Neural-network predictions for known or invented materials:

Calculations on C10H10SrClN4O4S [P21212] with ML-r²SCAN+rVV10 shifted to the HSE06 gap yield a direct optical absorption onset E_onset at 10 μm⁻¹ of 4.21 eV.